Estimates for ideal, clean interfaces

compound, method, remark, W_sep [J m⁻²]
LaPt2(110)/RbLaO2(10-14), surrogate r2SCAN+rVV10, this method failed a lab check: work of separation, 1.04
NdSe(100)/FeRh(110), surrogate r2SCAN+rVV10, -, 2.09
TiSi(210)/BaS3(001), surrogate r2SCAN+rVV10, this method failed a lab check: work of separation, 1.88
Cr3Si(100)/Nb3Pt(100), surrogate r2SCAN+rVV10, -, 4.61
P6/mmm TaB2(0001) on Fm-3m LuS(100), surrogate r2SCAN+rVV10, -, 3.15
HfH2(101)/Cr2O3(01-12), surrogate r2SCAN+rVV10, this method failed a lab check: work of separation, 2.29
Ta5Ge3(110)/V3S(101), surrogate r2SCAN+rVV10, -, 4.06
P42/n Zr3Si(100) on Pm-3m PdCu3(110), surrogate r2SCAN+rVV10, -, 4.05
Hf2Ge(101)/HoTl(100), surrogate r2SCAN+rVV10, -, 2.81
InAs(110)/Zn2SnO4(010) [spinel (110)], surrogate r2SCAN+rVV10, -, 1.59
Pnma LaGaO3(110) on Fdd2 PdF4(010), surrogate r2SCAN+rVV10, -, 2.31
F-43m InAs(100) on Fm-3m LiF(100), surrogate r2SCAN+rVV10, -, 0.26
Mo3Si(110)/GaAs(110), surrogate r2SCAN+rVV10, this method failed a lab check: work of separation, 3.12
TiAl3(101)/AgInO2(01-12), surrogate r2SCAN+rVV10, this method failed a lab check: work of separation, 2.62
P-31c Ti3O(0001) on Pm-3m Sc3InN(110), surrogate r2SCAN+rVV10, -, 2.49
NiGe(001)/TaTe4(100), surrogate r2SCAN+rVV10, -, 0.82
cubic C(110)/Li2S(110), surrogate r2SCAN+rVV10, -, 0.86
NiB(111)/LaOF(100), surrogate r2SCAN+rVV10, this method failed a lab check: work of separation, 1.21
hexagonal NbN(10-10)/KMgF3(110), surrogate r2SCAN+rVV10, this method failed a lab check: work of separation, 0.55
Y3Ge4(001)/Pt(111), surrogate r2SCAN+rVV10, -, 3.92
Re(0001)/Ti-terminated 312 MAX-type Ti3AlC2(0001), surrogate r2SCAN+rVV10, "this method has passed no lab check, and failed one on pairs that react", 5.17
Ba3SnO(100)/NiO(100), surrogate r2SCAN+rVV10, this method failed a lab check: work of separation, 0.83
Au(111)/CaPtO3(110), surrogate r2SCAN+rVV10, this method failed a lab check: work of separation, 1.73
BaNb4O6(001)/RhSi(100), surrogate r2SCAN+rVV10, -, 1.35